1. (012) Fe3WCr2B4 surface (Pm): ML-r2SCAN meta-GGA O adsorption energy (r2SCAN) -1.57 eV